Approximate values from a learned model (not simulated directly).

trigonal PbS$_{2}$ (lead disulfide) (P$\bar{3}$m1, #164), neutral S vacancy (V$_{\mathrm{S}}$) by ML-HSE06+D3 -> change in net magnetic moment per vacancy 0.000 μB
Pd2PoO4 (I41/a), neutral O vacancy by ML-DFT-r2SCAN -> change in net magnetic moment per vacancy 0.003 μB
monoclinic Ga$_{2}$Ge$_{2}$Se$_{3}$S$_{2}$ (P2$_{1}$, #4), neutral S vacancy (V$_{\mathrm{S}}$) by ML-DFT-HSE06 -> change in net magnetic moment per vacancy -0.004 μB
cubic Ti$_{6}$PdIn (Pm$\bar{3}$, #200), neutral In vacancy (V$_{\mathrm{In}}$) by ML-DFT-r2SCAN -> change in net magnetic moment per vacancy 0.006 μB
orthorhombic YIrTe$_{3}$ (Pnma, #62), neutral Y vacancy (V$_{\mathrm{Y}}$) by ML-DFT-r2SCAN -> change in net magnetic moment per vacancy 0.003 μB
cubic Fe$_{2}$Pd$_{6}$Er (Fm$\bar{3}$m, #225), neutral Fe vacancy (V$_{\mathrm{Fe}}$) by ML-DFT-r2SCAN (remark: 4f moments left out) -> change in net magnetic moment per vacancy 1.527 μB
hexagonal ZrPt$_{2}$ (P6$_{3}$/mmc, #194), neutral Pt vacancy (V$_{\mathrm{Pt}}$) by ML-DFT-r2SCAN -> change in net magnetic moment per vacancy 0.001 μB
hexagonal Nb$_{2}$Cr$_{2}$AlC$_{3}$ (P6$_{3}$/mmc, #194), neutral Al vacancy (V$_{\mathrm{Al}}$) by ML-DFT-r2SCAN -> change in net magnetic moment per vacancy 0.361 μB
orthorhombic Ca$_{2}$Pd$_{3}$In$_{4}$ (Pnma, #62), neutral Ca vacancy (V$_{\mathrm{Ca}}$) by ML-DFT-r2SCAN -> change in net magnetic moment per vacancy 0.003 μB
monoclinic SrLaFeSnO$_{6}$ (P2/m, #10), neutral O vacancy (V$_{\mathrm{O}}$) by ML-r²SCAN+U -> change in net magnetic moment per vacancy 0.005 μB
Be3V2O8 (Cmce), neutral O vacancy by ML-r²SCAN+rVV10 -> change in net magnetic moment per vacancy 1.034 μB
Zr3MoN2 (P63/mmc), neutral Mo vacancy by ML-DFT-r2SCAN -> change in net magnetic moment per vacancy -0.001 μB
Ba2MgReN4 (P21/m), neutral N vacancy by ML-DFT-r2SCAN -> change in net magnetic moment per vacancy 0.901 μB
NaBiGeS4 (P4/nnc), neutral S vacancy by ML-r²SCAN+rVV10 -> change in net magnetic moment per vacancy -0.003 μB
tetragonal Be$_{4}$TiN$_{4}$ (P4$_{2}$/m, #84), neutral N vacancy (V$_{\mathrm{N}}$) by ML-DFT-r2SCAN -> change in net magnetic moment per vacancy 0.963 μB
trigonal RbHf$_{2}$N$_{3}$ (P$\bar{3}$m1, #164), neutral N vacancy (V$_{\mathrm{N}}$) by ML-DFT-r2SCAN -> change in net magnetic moment per vacancy 0.002 μB
NiIr2S4 (Fd-3m), neutral S vacancy by ML-r²SCAN+rVV10 -> change in net magnetic moment per vacancy 0.006 μB
ThSnGe4 (Cmcm), neutral Ge vacancy by ML-DFT-r2SCAN -> change in net magnetic moment per vacancy -0.002 μB
tetragonal Sc$_{13}$Ta$_{16}$S$_{48}$ (P4/mmm, #123), neutral S vacancy (V$_{\mathrm{S}}$) by ML-DFT-r2SCAN -> change in net magnetic moment per vacancy 0.003 μB
Sc6Au2Sn (Immm), neutral Sc vacancy by ML-DFT-r2SCAN -> change in net magnetic moment per vacancy 0.027 μB
tetragonal AgTcO$_{4}$ (silver pertechnetate) (I4$_{1}$/a, #88), neutral O vacancy (V$_{\mathrm{O}}$) by ML-DFT-HSE06 -> change in net magnetic moment per vacancy 0.015 μB
rhombohedral P$_{7}$(EuO$_{3}$)$_{8}$ (R$\bar{3}$, #148), neutral O vacancy (V$_{\mathrm{O}}$) by ML-r²SCAN+U -> change in net magnetic moment per vacancy -0.129 μB
KNi2O4 (P-1), neutral O vacancy by ML-DFT-r2SCAN -> change in net magnetic moment per vacancy 1.453 μB
CaAu2Ge2 (I4/mmm), neutral Ca vacancy by ML-DFT-r2SCAN -> change in net magnetic moment per vacancy -0.003 μB